* TbRh2Si2 (space group I4/mmm, No. 139): ML-r2SCAN bulk elastic modulus 168 GPa
* In4MgS2 (space group Cmcm): ML-PBEsol bulk elastic modulus 41 GPa
* La10Zr6Zn10P11 (space group P321): ML-r2SCAN bulk elastic modulus 88 GPa
* FrCuHfSe3 (space group P21/m, No. 11): ML-r2SCAN bulk elastic modulus 32 GPa
* Mn2RhInN (space group P4/mmm): ML-r2SCAN bulk elastic modulus 144 GPa
* Zn2ScAlS5 (space group R3m, No. 160): ML-r2SCAN bulk elastic modulus 76 GPa
* Bi8Ni2Pt (space group C2/m, No. 12): ML-r2SCAN bulk elastic modulus 56 GPa
* Mo3Ir3Si (space group P63/m, No. 176): ML-r²SCAN+rVV10 bulk elastic modulus 315 GPa
* C3H5NO2SZn (space group P212121, No. 19): ML-r²SCAN+rVV10 bulk elastic modulus 27 GPa
* Ba2SrTa3C9 (space group P-1, No. 2): ML-r2SCAN bulk elastic modulus 103 GPa
* Li2ZnGeTe4 (space group I-4): ML-r²SCAN+rVV10 bulk elastic modulus 31 GPa
* ordered Na2MnRu2Se5.5S0.5 (space group Cmc21, No. 36): ML-r2SCAN bulk elastic modulus 44 GPa